Task: estimate the ML model of a dielectric-dependent hybrid with spin–orbit coupling result for the Ba₀.₅Sr₀.₅Sn₀.₂₅Ge₀.₇₅O₃/SrHfO₃ heterojunction, coherently strained to (001)-oriented SrTiO₃ (remark: this method failed a lab check).
Answer: electron barrier from the first layer into the second 3.82 eV

Q: What does ML-r2SCAN give for AcScO₃ (C2/c, #15) (at 300 K)?
A: The isotopically pure lattice thermal conductivity is 2.76 W/(m K).